Surrogate-model predictions

1. RuSi(110) (P213) deposited on SnO2(100) (P42/mnm): ML-r2SCAN+rVV10 work of separation 2.24 J/m²
2. Y2C(10-14) (R-3m) deposited on MoP2(010) (Cmc21): ML-r2SCAN+rVV10 work of separation 2.14 J/m²